Values estimated by a neural network for real and hypothetical materials (not calculations)

ML-r2SCAN+rVV10 with HSE06 band edges gives P21/m ZrTe3(001) on Pnma BaH2(100) (remark: this method failed a lab check) a Schottky barrier height for electrons of 2.91 eV.

ML-r2SCAN+rVV10 with HSE06 band edges gives a film of cubic TiW (100) [bcc (100)] on rhombohedral MoS₂ (0001) (remark: this method failed a lab check) a Schottky barrier height for electrons of 0.66 eV.

ML-r2SCAN+rVV10 with HSE06 band edges gives Pm-3m YPd3(110) on Fd-3m Si(100) (remark: this method failed a lab check) a Schottky barrier height for electrons of 0.68 eV.

ML-r2SCAN+rVV10 with HSE06 band edges predicts that a film of hexagonal ZrNi₃ (101̄0) on orthorhombic YF₃ (101) (remark: this method failed a lab check) has a Schottky barrier height for electrons of 3.09 eV.

ML-r2SCAN+rVV10 with HSE06 band edges predicts that a film of orthorhombic Hf₃AlN (021) on cubic Mg₃NF₃ (100) (remark: this method failed a lab check) has a Schottky barrier height for electrons of 1.84 eV.

ML-r2SCAN+rVV10 with HSE06 band edges predicts that a film of tetragonal YSi₂ (001) on tetragonal Ga₂Te₅ (100) (remark: this method failed a lab check) has a Schottky barrier height for electrons of 0.67 eV.

ML-r2SCAN+rVV10 with HSE06 band edges predicts that a film of hexagonal NbN (101̄0) on monoclinic MnPS₃ (001) (remark: this method failed a lab check) has a Schottky barrier height for electrons of 1.82 eV.

ML-r2SCAN+rVV10 with HSE06 band edges predicts that a film of tetragonal Sn (101) on hexagonal AlN (101̄0) (remark: this method failed a lab check) has a Schottky barrier height for electrons of 2.65 eV.

ML-r2SCAN+rVV10 with HSE06 band edges gives a film of monoclinic NbTe₂ (201̄) on monoclinic HfZrO₄ (102̄) [ferroelectric hafnia (210)] (remark: this method failed a lab check) a Schottky barrier height for electrons of 3.45 eV.

ML-r2SCAN+rVV10 with HSE06 band edges predicts that P-3m1 Ta2C(01-11) on I-4 BPO4(100) (remark: this method failed a lab check) has a Schottky barrier height for electrons of 2.92 eV.

ML-r2SCAN+rVV10 with HSE06 band edges predicts that a film of hexagonal Ti₂GaC (0001) on TiO₂ (101) (P4₂/mnm), fit 2 (remark: this method failed a lab check) has a Schottky barrier height for electrons of 0.44 eV.

ML-r2SCAN+rVV10 with HSE06 band edges gives Fm-3m ThP(100) on P-43m Cu3TaTe4(110) (remark: this method failed a lab check) a Schottky barrier height for electrons of 0.46 eV.

ML-r2SCAN+rVV10 with HSE06 band edges predicts that a film of orthorhombic Ir₃Si₄ (100) on orthorhombic PdSe₂ (001) (remark: this method failed a lab check) has a Schottky barrier height for electrons of 0.34 eV.

ML-r2SCAN+rVV10 with HSE06 band edges predicts that a film of cubic Ni₃Si (100) on SiO₂ (101) (I4̄2d) (remark: this method failed a lab check) has a Schottky barrier height for electrons of 3.41 eV.

ML-r2SCAN+rVV10 with HSE06 band edges gives a film of rhombohedral Bi₄Se₃ (0001) on orthorhombic CaNb₂O₆ (110) (remark: this method failed a lab check) a Schottky barrier height for electrons of 1.41 eV.

ML-r2SCAN+rVV10 with HSE06 band edges predicts that a film of cubic Al (110) on cubic MgSc₂S₄ (110) (remark: this method failed a lab check) has a Schottky barrier height for electrons of 0.24 eV.

ML-r2SCAN+rVV10 with HSE06 band edges gives a film of cubic ScNi₂ (100) on rhombohedral KBiS₂ (101̄4) (remark: this method failed a lab check) a Schottky barrier height for electrons of -0.16 eV.

ML-r2SCAN+rVV10 with HSE06 band edges gives a film of cubic Co (111) on orthorhombic MgGeN₂ (100) (remark: this method failed a lab check) a Schottky barrier height for electrons of 1.91 eV.

ML-r2SCAN+rVV10 with HSE06 band edges predicts that a film of orthorhombic TiGe₂ (010) on trigonal SnSe₂ (0001) (remark: this method failed a lab check) has a Schottky barrier height for electrons of 0.20 eV.

ML-r2SCAN+rVV10 with HSE06 band edges predicts that a film of cubic V (100) on tetragonal Zr₃GeO₈ (001) (remark: this method failed a lab check) has a Schottky barrier height for electrons of 1.28 eV.

ML-r2SCAN+rVV10 with HSE06 band edges predicts that a film of cubic MgPd (110) on orthorhombic GeS (100) (remark: this method failed a lab check) has a Schottky barrier height for electrons of 0.72 eV.

ML-r2SCAN+rVV10 with HSE06 band edges gives a film of trigonal Zr₅Te₆ (101̄1) on hexagonal AlN (101̄0), fit 2 (remark: this method failed a lab check) a Schottky barrier height for electrons of 2.61 eV.

ML-r2SCAN+rVV10 with HSE06 band edges predicts that a film of hexagonal Zr (0001) on cubic SrMnO₃ (100) (remark: this method failed a lab check) has a Schottky barrier height for electrons of -0.10 eV.

ML-r2SCAN+rVV10 with HSE06 band edges gives Fm-3m YP(100) on R-3m Ba3Nb2O8(01-12) (remark: this method failed a lab check) a Schottky barrier height for electrons of 1.85 eV.